- tetragonal Ni₂Rh₂In [#139], diffusion of interstitial nickel, path: the easiest: ML-r2SCAN on a learned potential's paths barrier height for migration 0.5 eV